Estimates from a network trained on simulations for real and hypothetical materials (not calculations)

When the Al2O3/largely disordered Zr interface, with 2 O/nm² at the interface is calculated with ML-r2SCAN meta-GGA (remark: a learned potential made the glass), the unrelaxed work of separation is 3.54 J/m^2.
We ran ML-r2SCAN meta-GGA on the Al2O3/Ni3Si interface, with 2 O/nm² at the interface (remark: a learned potential made the glass) and found that its unrelaxed work of separation is 1.87 J/m^2.